Estimates, from a fitted model

# ML-estimated melting temperature [K]; ML-estimated heat of formation [eV/atom]; ML-estimated Young's modulus [GPa]; ML-estimated Debye characteristic temperature [K]
Ce₆Zn₃B₂Os₂ is 1184 -0.43 81 205
Ag₅Ge₃ is 823 0.06 73 224
Nb5Te2 (I4/mmm) is 1958 -0.30 162 307
Dy2P is 2094 -1.2 114 280
Cu₁₆.₃₂Ir₀.₁Ge₄ is 1069 -0.02 135 324
Pd₃Se₂O₂ is 1061 -0.46 62 221
SrCu (P63/mmc) is 875 -0.06 25.7 173
LiAg₃Sb₄Se₂S₆ is 797 -0.35 34.5 185